Read every value below as a machine-learned estimate of what the stated method would give, not as a calculation or measurement. Some random noise has been added.

Question: For the C_O–Sb_O complex in C-type yttrium oxide, what is the binding energy (positive if they attract) (between neutral defects) in surrogate HSE? Answer: 1.7 eV.
With the surrogate r2SCAN+rVV10 functional, the work of separation (relaxed, with the impurity staying on whichever surface gives the lower energy) for La(111) on HfC(001) with P at an areal density of 8.2 nm^-2 between them (remark: this method has passed no lab check, and failed one on pairs that react) works out to about 1.2 J m⁻².
When VRh on Ge(001) with the As_Ge substitutional defect at the interface (remark: an idealized interface) is treated with surrogate r²SCAN, the dopant segregation energy (positive if the dopant prefers the semiconductor interior to every interface site) is -0.9 eV.
System: a Sr-site vacancy next to Cr at the Ti position ($\mathrm{V_{Sr}}$–$\mathrm{Cr_{Ti}}$) in antiferrodistortive strontium titanate; functional: surrogate HSE; E$_{b}$ (neutral pair from neutral constituents, isolated defects minus complex): 0.2 eV.
For the interfacial segregation energy for one Mg atom in place of a host Si atom at the boundary between SiGe(001) and a film of YGa₆ (remark: an idealized interface), the surrogate r²SCAN value is -1.4 eV.
Property: relaxed film-substrate work of separation; system: Ir(111) on Al-terminated Ti₃AlC₂(0001) with Zr at an areal density of 7.0 nm^-2 where the two meet (remark: not checked against measurements); surrogate r²SCAN value: 2.7 J m⁻².
The surrogate r2SCAN+rVV10 data give the interfacial work of separation for the Y(0001)/Ta₂C(01-11) interface with Cl at an areal density of 4.3 nm^-2 (remark: this method has passed no lab check, and failed one on pairs that react) as 2.4 J m⁻².
Entry for the vacancy-dopant cluster SiSe3V in α-Ge (remark: all defects neutral): surrogate HSE total cluster binding energy = 6.4 eV.
The entry for Te on Se's site next to interstitial C in zinc-blende ZnSe (F-43m) records the surrogate HSE association energy (> 0 is attractive) for neutral pair from neutral constituents as 0.57 eV.
Note that the surrogate r²SCAN relaxed separation energy per unit area for an interface holding Al at 13.3 atoms per nm² between Cu(111) and MgB₂(10-11) (remark: not checked against measurements) is 2.6 J m⁻².
The segregation energy (negative when the best interface site is more stable than a site inside the semiconductor) obtained with surrogate r²SCAN for substitutional Ge at an interface site in the K (bcc)/Si(001) stack (remark: an idealized interface) is -0.4 eV.
Modelling the In_B–Fe_i complex in zinc-blende boron nitride with surrogate HSE, one finds that the E_bind (neutral defects, positive if bound) is about 0.7 eV.
Going by surrogate r2SCAN+rVV10, the work of separation (relaxed, with the impurity staying on whichever surface gives the lower energy) for the Rh(001)/O-terminated PdCoO₂(0001) interface after the addition of 6.1 atoms/nm² of B (remark: this method has passed no lab check, and failed one on pairs that react) should be 3.13 J m⁻².
